TiIrGe (Pnma) | ML-DFT (r2SCAN) | G-modulus: 80 GPa
SrScY (P4/nmm) | ML-DFT (r2SCAN) | G-modulus: 15.7 GPa